| Formula | Symmetry | Theory | Result |
|---|---|---|---|
| In7HfV7O28(GeO4) | P-1 | ML-DFT (PBEsol) | compression modulus 108 GPa |
| MoO6SbSc | P21212 | ML-r²SCAN+rVV10 | ΔEf -2.43 eV atom⁻¹ |